W/β-Ga2O3(010) Schottky contact; ML-r2SCAN meta-GGA; specific interfacial energy: 2.02 J/m2
junction between In0.3125Al0.5Ga0.1875As and InAlP (In content 75%) on InP(001); ML-HSE06 with spin–orbit coupling (remark: this method failed a lab check); CBO (In0.75Al0.25P relative to In0.3125Al0.5Ga0.1875As): 0.08 eV
ZrTe3 on In2AsP(110); ML-r2SCAN meta-GGA; specific interfacial energy: 0.44 J/m2
Nb2Ta4Pt3C3 (C2/c); ML-r2SCAN meta-GGA; plasma energy: 3.65 eV
Li12Nb3SbO14 (#2); ML-r2SCAN meta-GGA; modulus of elasticity in shear: 62 GPa
Al3AsS3 (R3m), (10-14) surface; ML-r²SCAN+rVV10; surface formation energy: 0.79 J/m2
BaZr0.75Ti0.25O3/Ba0.5Pb0.5Hf0.5Ti0.5O3 on SrTiO3(001); an ML model of a dielectric-dependent hybrid with spin–orbit coupling (remark: this method failed a lab check); VBO (BaZr0.75Ti0.25O3 relative to Ba0.5Pb0.5Hf0.5Ti0.5O3): -0.90 eV
FeVMoO7 (#2), neutral O-site vacancy, oxygen-rich environment; ML-HSE06 hybrid DFT; E_f: 3.29 eV
two-layer TaFeSe3 slab; ML-r²SCAN+rVV10 (remark: this method failed a lab check); work of separation W_sep: 0.314 J/m2
Li2Fe2NpS6 (C2/m); ML-r²SCAN+U; hole effective mass mp*: 3.15 m_0
Li3In2N3 (#186); an ML model of a calculation of effective masses (r²SCAN on HSE06's structure, without spin-orbit coupling); average hole effective mass: 1.45 m_0
tetragonal InGaSb2(100) [zincblende (110)]/orthorhombic Zr3N4(100) stack; ML-r²SCAN+rVV10 with HSE06 band edges; VBO (InGaSb2 relative to Zr3N4): 1.50 eV
junction between CdSTe (Te content 81.25%) and CdSTe (Te content 87.5%) on Zn0.5Cd0.5Te(001); ML-HSE06 with spin–orbit coupling (remark: this method failed a lab check); CBO (CdS0.125Te0.875 relative to CdS0.1875Te0.8125): 0.06 eV
CrZr4N5 (#87); ML-GGA-PBEsol; electrical resistivity at 300 K: 33.1 μΩ cm
Li3BiS3 (R-3), S on Li's site; ML-r²SCAN with HSE06 band edges (remark: further charges may be stable); E(0/-) - E_VBM: 1.16 eV
Mg4Mn6Zn5F30 (#2); ML-HSE06 hybrid DFT; predicted band-gap energy: 4.77 eV
DyMoO4 (#98); ML-r²SCAN+U (remark: without LO-TO splitting); highest optical phonon frequency at Γ: 855 cm-1
SrZn2O3 (#2); ML-DD-r²SCANH with spin-orbit coupling; predicted band-gap energy: 4.55 eV
SrMg2N2 (#164), temperature: 300; ML-r2SCAN meta-GGA; direction-averaged phonon thermal conductivity of the isotopically pure crystal at room temperature from the Boltzmann transport equation with r2SCAN: 11.1 W/(m K)
Na2Rb6AuIn11 (R-3c); ML-r2SCAN meta-GGA; bulk modulus: 15.1 GPa
Ga2La3Zn2 (#139), (0 0 1) face; ML-RPBE; E_ads(H) from RPBE: -0.23 eV
Nb4N5 (#87); ML-r2SCAN meta-GGA; average linear thermal expansivity at room temperature: 6.6 ×10⁻⁶ K⁻¹
CdTc electrode on a-Al2O3; ML-r2SCAN meta-GGA (remark: a learned potential made the glass; this method failed a lab check); effective metal work function: 3.88 eV
amorphous SiO2/HfO2 with an oxide layer of 50% Sr and 50% V; ML-r2SCAN meta-GGA (remark: a learned potential made the glass; this method failed a lab check; the HfO2 is largely crystalline); Vt shift: -0.622 V